These calculated values have been blurred a little, so none is exact

2H-WS2 (P63/mmc), V_S vacancy paired with a vacant W site by approximate HSE06 (remark: a lower state of v_S–v_W(-1) may be missing) => (-1/-2) level measured from the valence band maximum 0.72 eV
monoclinic HfO2 (P21/c), first-neighbour pair formed by W at a site normally held by Hf and Sr occupying one Hf site by approximate HSE06 (remark: the host may rearrange around Sr_Hf–W_Hf(+2)) => transition level above valence band (+2/0) 0.81 eV
HfZrO4 (Pc), La at a Zr site paired with Si replacing a Hf atom, an ordered alloy by approximate HSE06 (remark: the host may rearrange around La_Zr–Si_Hf(+1); the host may rearrange around La_Zr–Si_Hf(+2)) => thermodynamic +2/+1 level above the valence band 1 eV
rhombohedral LaAlO3, Mg substituting for Al by approximate HSE06 => ε(+2/+1) referenced to the valence band edge 0.03 eV
monoclinic ZrO2, Hf on the Zr site beside C in place of one O atom by approximate HSE06 => position of the +1/-2 level above the VBM 3.16 eV
hexagonal La2O3 (P-3m1), N_O-V_La pair by approximate HSE06 (remark: N_O–v_La(+4) may not be converged) => transition level above valence band (+4/+2) 1.39 eV
bulk 2H-MoS2, N on the S sublattice paired with W on the Mo sublattice at nearest-neighbour distance by approximate HSE06 => 0/-1 thermodynamic level (from VBM) -0.07 eV
hexagonal GaN, Li_Ga-O_N complex by approximate HSE06 => 0/-1 ionization level above the VBM 0.72 eV
B1 MgO, vacancy on the Mg site by approximate HSE06 => transition level for 0/-1 relative to the VBM 0.59 eV
Si-I, substitutional Pt on the Si sublattice paired with a Se atom occupying a Si site by approximate HSE06 => ε(+2/+1) referenced to the valence band edge 0.22 eV
HfSiO4 (I41/amd), substitutional P on the Si site and La substituting for Hf side by side by approximate HSE06 => position of the 0/-2 level above the VBM 5.59 eV
4H-SiC (P63mc), S_C-V_C pair by approximate HSE06 => thermodynamic charge transition level (+1/0) from the valence band 1.97 eV